Estimates for ideal, clean interfaces

When ScPd3(100)/MoB(001) is calculated with ML-predicted r2SCAN+rVV10, the work of interfacial separation is 3.82 J m⁻².
When YPd3(100)/Ir2P(110) is calculated with ML-predicted r2SCAN+rVV10, the work of interfacial separation is 3.53 J m⁻².
We ran ML-predicted r2SCAN+rVV10 on Au(111)/SrZnO2(001) (remark: this method failed a lab check: work of separation) and found that its work of interfacial separation is 1.13 J m⁻².
When P4/mmm FePt(100) on I4/mcm Ta2B(211) is calculated with ML-predicted r2SCAN+rVV10, the work of interfacial separation is 5 J m⁻².
We ran ML-predicted r2SCAN+rVV10 on Nb2C(201)/WP2(021) and found that its work of interfacial separation is 4.08 J m⁻².
When HfSi2(021)/V2MoO8(010) is calculated with ML-predicted r2SCAN+rVV10 (remark: this method failed a lab check: work of separation), the work of interfacial separation is 2.17 J m⁻².
We ran ML-predicted r2SCAN+rVV10 on TaAs(001)/AlN(10-10) (remark: this method failed a lab check: work of separation) and found that its work of interfacial separation is 2.76 J m⁻².
When TiRu(110)/WTe2(001) is calculated with ML-predicted r2SCAN+rVV10, the work of interfacial separation is 1.79 J m⁻².
When PrB6(111)/Ni(111) is calculated with ML-predicted r2SCAN+rVV10, the work of interfacial separation is 3.05 J m⁻².
We ran ML-predicted r2SCAN+rVV10 on P21/c La2Si2O7(011) on Fddd BaAu2P4(001) and found that its work of interfacial separation is 0.51 J m⁻².
We ran ML-predicted r2SCAN+rVV10 on Ti3Se4(10-10)/Pd2Si(11-21) and found that its work of interfacial separation is 1.61 J m⁻².
When Ir(111) bonded to Y-terminated aluminium diboride-structured YB2(11−21) is calculated with ML-predicted r2SCAN+rVV10 (remark: this method has passed no lab check, and failed one on pairs that react), the work of separation (WoS) is 3.48 J m⁻².
We ran ML-predicted r2SCAN+rVV10 on Rh2O3(001)/CaGeN2(100) and found that its work of interfacial separation is 3.81 J m⁻².
When Pm-3m TbZn(100) on C2/c LuNbO4(110) is calculated with ML-predicted r2SCAN+rVV10 (remark: this method failed a lab check: work of separation), the work of interfacial separation is 1.78 J m⁻².
We ran ML-predicted r2SCAN+rVV10 on HfB2(10-11)/CaBr2(110) (remark: this method failed a lab check: work of separation) and found that its work of interfacial separation is 0.45 J m⁻².
We ran ML-predicted r2SCAN+rVV10 on Ir(111) bonded to anti-CdI2-structured Nb2C(0001) (remark: this method has passed no lab check, and failed one on pairs that react) and found that its work of separation (WoS) is 6.17 J m⁻².
We ran ML-predicted r2SCAN+rVV10 on CuInSe2(101)/RbHoO2(10-14) and found that its work of interfacial separation is 0.5 J m⁻².
We ran ML-predicted r2SCAN+rVV10 on Co2FeAl(110)/PbBi2S4(001) (remark: this method failed a lab check: work of separation) and found that its work of interfacial separation is 2.1 J m⁻².
We ran ML-predicted r2SCAN+rVV10 on Y(0001) on B-ended TiB2(0001) (aluminium diboride structure) (remark: this method has passed no lab check, and failed one on pairs that react) and found that its work of separation (WoS) is 5.16 J m⁻².
When CuZn(110) on WO2(111) (tugarinovite structure) is calculated with ML-predicted r2SCAN+rVV10 (remark: this method has passed no lab check, and failed one on pairs that react), the work of separation (WoS) is 1.49 J m⁻².
We ran ML-predicted r2SCAN+rVV10 on R-3m Pt3Te4(0001) on P6/mmm YGa2(11-20) and found that its work of interfacial separation is 1.31 J m⁻².
When Ta2GaC(0001)/Cd(0001) is calculated with ML-predicted r2SCAN+rVV10, the work of interfacial separation is 3.38 J m⁻².
When AuSn(10-11)/AlP(110) is calculated with ML-predicted r2SCAN+rVV10 (remark: this method failed a lab check: work of separation), the work of interfacial separation is 1.08 J m⁻².
When Ni(110)/KO(110) is calculated with ML-predicted r2SCAN+rVV10 (remark: this method failed a lab check: work of separation), the work of interfacial separation is 1.22 J m⁻².
We ran ML-predicted r2SCAN+rVV10 on NbPd3(101)/Ru(10-10) and found that its work of interfacial separation is 5.86 J m⁻².
We ran ML-predicted r2SCAN+rVV10 on ScAl3(110)/Co2B(101) and found that its work of interfacial separation is 3.84 J m⁻².
When P63/mmc AuSn(10-10) on Pnma BaCu2Se2(100) is calculated with ML-predicted r2SCAN+rVV10 (remark: this method failed a lab check: work of separation), the work of interfacial separation is 1.28 J m⁻².
We ran ML-predicted r2SCAN+rVV10 on Im-3m V(100) on Fd-3m ZnGa2O4(100) (remark: this method failed a lab check: work of separation) and found that its work of interfacial separation is 3.75 J m⁻².
We ran ML-predicted r2SCAN+rVV10 on TiSi2(010) [Cmcm]/Cs(110) and found that its work of interfacial separation is 0.87 J m⁻².
When PtGe2(101)/ScRh3(100) is calculated with ML-predicted r2SCAN+rVV10, the work of interfacial separation is 3.81 J m⁻².
We ran ML-predicted r2SCAN+rVV10 on TaSi2(0001)/K3P(0001) (remark: this method failed a lab check: work of separation) and found that its work of interfacial separation is 0.62 J m⁻².
We ran ML-predicted r2SCAN+rVV10 on I41/amd Sn(101) on Fd-3m C(111) (remark: this method failed a lab check: work of separation) and found that its work of interfacial separation is 3.31 J m⁻².